Estimates, from a fitted model

For each compound: ML-estimated forbidden gap [eV]; ML-estimated optical dielectric constant; ML-estimated energy of formation [eV atom⁻¹]
Na2EuTiO4 (P3121) 2.22 3.50 -2.9
Nd0.92Er0.08AlO3 (Pnma) 6.22 4.10 -3.7
Y0.5Ga0.5N 3.23 5.7 -1.2
Sr3Ga2P4 1.61 8.2 -1.0
Sb1.9Na0.1Se3 1.12 15.3 -0.28
K2Pr2Ti3O10 3.35 4.57 -3.3
Sn2SbS1.6Se0.4I3 1.55 8.7 -0.40
BaTe2O7 (I41/amd) 2.87 3.88 -1.6